# Surrogate-model predictions for known or invented materials

[ML-DFT (r2SCAN)] Mg2RuIrSn4 in Amm2: estimated energy gap = 0.00 eV
[ML-r2SCAN+rVV10] Sr2CaH6 in P63mc: modulus of elasticity in shear = 27.6 GPa